Estimates, from a fitted model

# ML-estimated transverse sound velocity [km s⁻¹]; ML-estimated bulk modulus [gigapascals]; ML-estimated mean atomic volume [Å³]; ML-estimated enthalpy of formation [eV atom⁻¹]; ML-estimated thermal conductivity k [W/mK]
CaFe2As1.81P0.19 is 2.29 67 16.9 -0.61 2.92
ruthenium silicide Ru3Si is 3.33 280 13.1 -0.27 18.6
CdW intermetallic is 2.24 150 18.1 0.29 34.5
AgEuSeO is 1.93 78 18.8 -1.87 1.43
Ni4Sb7.68Sn4.32 is 2.33 76 23 -0.23 25.0
Sb3Te1.6Se0.4S is 1.77 39 29 -0.19 0.53
Er0.95Sc0.05 intermetallic is 1.82 45 30 -0.09 9.2
cobalt platinum tin selenide Co0.4Pt2.6Sn2Se2 is 1.81 110 19.7 -0.47 2.71
Cu0.16Ag0.84InTe2 is 1.57 36 32 -0.30 1.31
copper gold indium selenide Cu0.19Au0.81InSe2 is 1.53 52 26 -0.40 1.02